Machine-learning estimates, not calculations

formula	method	remark	work of separation [J/m²]
Ir (110)/LaCuO2 (01-12) stack	surrogate r²SCAN+rVV10	this method failed a lab check: work of separation	1.8
Pr (0001)/RbSmO2 (0001) stack	surrogate r²SCAN+rVV10	this method failed a lab check: work of separation	0.3
Pnma MoGe2(101) on Pm-3m YZn(100)	surrogate r²SCAN+rVV10	-	3.4
K (110)/KMgF3 (110)	surrogate r²SCAN+rVV10	this method failed a lab check: a work of adhesion's change between two substrates	0.4
HfSe3 (001)/BiOCl (001) stack	surrogate r²SCAN+rVV10	-	0.2
P6222 NbGe2(10-10) on Imma BaPbO3(121)	surrogate r²SCAN+rVV10	this method failed a lab check: work of separation	3.3
Fm-3m Pd(100) on R32 Ni3Se2(10-11)	surrogate r²SCAN+rVV10	-	2.3
PtGe (101)/PaOBr3 (10-1) stack	surrogate r²SCAN+rVV10	this method failed a lab check: work of separation	0.4
Zr2InN (0001)/Hf (0001) stack	surrogate r²SCAN+rVV10	-	4.1
Ti8C5 (01-12)/LuPd (100) stack	surrogate r²SCAN+rVV10	-	2.6
ScAuSn (110)/ZnSe2 (110) stack	surrogate r²SCAN+rVV10	-	2.1
Ca (111)/ThO2 (111)	surrogate r²SCAN+rVV10	this method failed a lab check: a work of adhesion's change between two substrates	1
Pmn21 WTe2(001) on Fm-3m Rh(100)	surrogate r²SCAN+rVV10	-	1.8
Nb6C5 (110)/Ra (110) stack	surrogate r²SCAN+rVV10	-	1.6
CoSi (100)/Ta3B2 (110) stack	surrogate r²SCAN+rVV10	-	4.4
PrMg (110)/Cs2O (10-14) stack	surrogate r²SCAN+rVV10	this method failed a lab check: work of separation	0.7
HfTe3 (001)/ZrPtGe (100) stack	surrogate r²SCAN+rVV10	-	2.3
P6/mmm NdGa2(0001) on Pm-3m NiAl(110)	surrogate r²SCAN+rVV10	-	2.7
YRh2 (100)/Ir2Si (001) stack	surrogate r²SCAN+rVV10	-	3.6
Mo5Si3 (110)/MgV2O6 (001) stack	surrogate r²SCAN+rVV10	this method failed a lab check: work of separation	1.8
P4/mmm TaRu(110) on Pm-3m TmAu(111)	surrogate r²SCAN+rVV10	-	3.3
TiGe2 (010)/LaP (100) stack	surrogate r²SCAN+rVV10	this method failed a lab check: work of separation	1.1
Ag (100)/Pd7Se4 (010) stack	surrogate r²SCAN+rVV10	-	2
Pt2Si3 (0001)/HfSiO4 (100) stack	surrogate r²SCAN+rVV10	this method failed a lab check: work of separation	1.2